Estimated by a model fitted to DFT

compound, symmetry, case, method, remark, result
2H-aluminum nitride, -, Cl substituting for N adjacent to Mg substituting for Al, ML-predicted hybrid DFT (HSE06), -, "binding energy of the complex (neutral pair from neutral constituents, > 0 is attractive) 5.16 eV"
cubic copper(I) oxide, Pn-3m, N substituting for O adjacent to Ni in an interstitial position, ML-estimated hybrid DFT (HSE06), -, "binding energy of the complex ((N(O)–Ni(i))^• from N(O)^× + Ni(i)^•, > 0 is attractive) 1.17 eV"
wurtzite zinc(II) oxide, -, Ga substituting for Zn adjacent to a Zn-on-O antisite defect, ML-hybrid DFT (HSE06), -, "binding energy of the complex (Fermi level at the conduction band minimum, > 0 is attractive) 0.58 eV"
germanium-I, -, Sb on a lattice site adjacent to Cu in an interstitial position, ML-predicted hybrid DFT (HSE06), -, "binding energy of the complex ((Sb(Ge)–Cu(i))^× from Sb(Ge)^• + Cu(i)^• + 2 e⁻, > 0 is attractive) -0.11 eV"
monoclinic HfO2, P21/c, Mg on Hf's site next to interstitial Mn, ML-predicted hybrid DFT (HSE06), -, "binding energy of the complex ((Mg(Hf)–Mn(i))^•• from Mg(Hf)′′ + Mn(i)^••••, > 0 is attractive) 3.23 eV"
α-quartz SiO2, P3221, interstitial Li next to interstitial N, estimated hybrid DFT (HSE06), -, "binding energy of the complex (Fermi level at the conduction band minimum, > 0 is attractive) 0.13 eV"
β-silicon nitride, P63/m, K substituting for Si adjacent to Sc substituting for Si, ML-predicted hybrid DFT (HSE06), shallow levels aren't counted, (3-/4-) thermodynamic transition level above the valence band edge 3.47 eV
Al2O3, R-3c, "Sb migration by the vacancy mechanism, corundum, on Al's site, paired with a vacancy of Al, charge -1", ML-hybrid DFT (HSE06), -, migration barrier 2.66 eV
monoclinic HZO, Pc, "Sr substituting for Hf adjacent to Fe in an interstitial position, long-range-ordered alloy", ML-estimated hybrid DFT (HSE06), -, "binding energy of the complex ((Sr(Hf)–Fe(i))′′ from Sr(Hf)′′ + Fe(i)^×, > 0 is attractive) 0.33 eV"
beta-gallium(III) oxide, C2/m, In substituting for Ga adjacent to Ta substituting for Ga, ML-estimated hybrid DFT (HSE06), -, "binding energy of the complex (Fermi level at the conduction band minimum, > 0 is attractive) 0.07 eV"
4H-silicon carbide, -, Ag substituting for Si adjacent to a Si-on-C antisite defect, surrogate hybrid DFT (HSE06), -, "binding energy of the complex ((Ag(Si)–Si(C))′′ from Ag(Si)′′ + Si(C)^×, > 0 is attractive) 0.61 eV"
m-zirconium dioxide, -, Cu substituting for Zr adjacent to Si substituting for Zr, estimated hybrid DFT (HSE06), -, "binding energy of the complex (neutral pair from neutral constituents, > 0 is attractive) 1.01 eV"